These calculated values have been blurred a little, so none is exact

The Sn<sub>Hf</sub>-Sc<sub>Hf</sub> complex in monoclinic HfO<sub>2</sub> (P2<sub>1</sub>/c, #14) was studied in approximate HSE (remark: the host may rearrange around Sc_Hf(+1)), where its pair binding energy for Sc<sub>Hf</sub><sup>+1</sup> + Sn<sub>Hf</sub><sup>+1</sup> ⇌ (Sc<sub>Hf</sub>-Sn<sub>Hf</sub>)<sup>+2</sup> (> 0 is attractive) equals 0.09 eV.